Machine-learning estimates, not calculations

We ran ML-r2SCAN+rVV10 on cubic Li3Sb(110) on rhombohedral RbLaO2(10-14) and found that its work of separation per unit area is 0.53 J m⁻².